formula	symmetry	method	result
triclinic Mn12BiSb3N4	P-1, #2	ML-DFT-r2SCAN	abs(P(EF)) 1.8 %
monoclinic PoSbO3F	P21/c, #14	ML-r2SCAN+rVV10	elastic modulus c66 18.0 GPa